{"formula": "diamond(111)–WB interface", "xc": "ML-r2SCAN with HSE06 band edges", "remark": "this method failed a lab check", "hole barrier [eV]": 0.82}
{"formula": "SiGe(001)–NbCrN interface", "xc": "ML-r2SCAN with HSE06 band edges", "remark": "this method failed a lab check", "hole barrier [eV]": 0.35}
{"formula": "Ge(110)–Cr3Si interface", "xc": "ML-r2SCAN with HSE06 band edges", "remark": "this method failed a lab check", "hole barrier [eV]": 0.14}
{"formula": "O-terminated diamond(001)–Cu2As interface", "xc": "ML-r2SCAN with HSE06 band edges", "remark": "this method failed a lab check", "hole barrier [eV]": 2.11}
{"formula": "α-Ga2O3(0001)–AuCu3 interface", "xc": "ML-r2SCAN with HSE06 band edges", "remark": "this method failed a lab check", "hole barrier [eV]": 2.83}
{"formula": "CdSe(000-1)–PtSn interface", "xc": "ML-r2SCAN with HSE06 band edges", "remark": "this method failed a lab check", "hole barrier [eV]": 1.23}
{"formula": "In2AsP(001)–Sr5Ge3 interface", "xc": "ML-r2SCAN with HSE06 band edges", "remark": "this method failed a lab check", "hole barrier [eV]": 0.95}
{"formula": "ScP on SiGe(001)", "xc": "ML-r2SCAN with HSE06 band edges", "remark": "this method failed a lab check", "hole barrier [eV]": 0.52}
{"formula": "Si(110)–TaPd2 interface, with segregated P", "xc": "ML-r2SCAN with HSE06 band edges", "remark": "this method failed a lab check", "hole barrier [eV]": 0.67}
{"formula": "Si(001)–TaNi3 interface, with segregated S", "xc": "ML-r2SCAN with HSE06 band edges", "remark": "this method failed a lab check", "hole barrier [eV]": 0.66}
{"formula": "H-terminated diamond(001)–Sc5Sn3 interface", "xc": "ML-r2SCAN with HSE06 band edges", "remark": "this method failed a lab check", "hole barrier [eV]": 0.92}
{"formula": "GaAs(001)–Mo2N interface", "xc": "ML-r2SCAN with HSE06 band edges", "remark": "this method failed a lab check", "hole barrier [eV]": 0.57}